# Predictions of a model fitted to DFT for materials that may not exist (not first-principles results)

| Formula | Space group | Theory | Interband ε2 (5 eV) |
|---|---|---|---|
| Ca1 Ga11 Si1 | C2/m | ML-r2SCAN meta-GGA | 2.89 |